ML-DFT-r2SCAN predicts that BiPd₄Mg₂Sb [R3̄m] has a K/μ of 4.3. ML-DFT-r2SCAN predicts that RuHfLi₈BaO₁₈ [P312] has a vibrational Helmholtz free energy at 50 K of 71 meV/atom. ML-r2SCAN+rVV10 shifted to the HSE06 gap predicts that Al₂SbP [P4̄m2] has a direct absorption onset at α = 10 μm⁻¹ of 3.1 eV. ML-DFT-r2SCAN predicts that the (102) facet of Zn₃Er [Pmma] has an isotropic surface stress f (tensile positive) of 0.9 N/m.